{"compound": "amorphous Sb54Mg46 oxynitride with 33% N", "method": "ML-r2SCAN", "remark": "a learned potential made the glass", "per-atom formation energy [eV/atom]": -1.62}
{"compound": "amorphous Si28Y3.4La1.7Ti1O65.8", "method": "ML-r2SCAN", "remark": "a learned potential made the glass", "per-atom formation energy [eV/atom]": -3.04}
{"compound": "amorphous tantalum-germanium-tellurium-selenium (11 at.% Ta, 31 at.% Ge, 7 at.% Te and 51 at.% Se)", "method": "ML-r2SCAN+D3", "remark": "a learned potential made the glass", "per-atom formation energy [eV/atom]": -0.31}
{"compound": "amorphous Te25.4Mg6.5Y4.3O63.8", "method": "ML-r2SCAN", "remark": "a learned potential made the glass", "per-atom formation energy [eV/atom]": -1.86}
{"compound": "amorphous zirconium-gallium-selenium-sulfur (24 at.% Zr, 10 at.% Ga, 19 at.% Se and 47 at.% S)", "method": "ML-r2SCAN+D3", "remark": "a learned potential made the glass", "per-atom formation energy [eV/atom]": -1.02}
{"compound": "amorphous Si24.5Sr9.2Ti4.6O49.9N11.7", "method": "ML-r2SCAN", "remark": "a learned potential made the glass", "per-atom formation energy [eV/atom]": -2.68}
{"compound": "amorphous Si57Ta25Mg14Ti4 oxide", "method": "ML-r2SCAN", "remark": "a learned potential made the glass", "per-atom formation energy [eV/atom]": -2.93}
{"compound": "amorphous Si27.7Sr6Ta1.4O64.9", "method": "ML-r2SCAN", "remark": "a learned potential made the glass", "per-atom formation energy [eV/atom]": -2.99}